C14H14N2Na2O5 [#7] | ML-r2SCAN+rVV10 | predicted E_g^dir (with SOC) 2.62 eV
GeBN2Cl [#29] | ML-r2SCAN+rVV10 | predicted E_g^dir (with SOC) 4.04 eV
C21H36O8 [#1] | ML-r2SCAN+rVV10 | predicted E_g^dir (with SOC) 5.10 eV
W(BO3)2 [C2/m] | ML-r2SCAN+rVV10 | predicted E_g^dir (with SOC) 2.35 eV
TlNdNa2S3 [#123] | ML-r2SCAN (remark: 4f levels left out) | predicted E_g^dir (with SOC) 2.06 eV
ZnS2O6·6H2O [P-1] | ML-HSE06 | predicted E_g^dir (with SOC) 7.12 eV
Y2Ni2BiSb [#6] | ML-r2SCAN | predicted E_g^dir (with SOC) 0.54 eV
KThTe2Br [#11] | ML-HSE06 | predicted E_g^dir (with SOC) 2.38 eV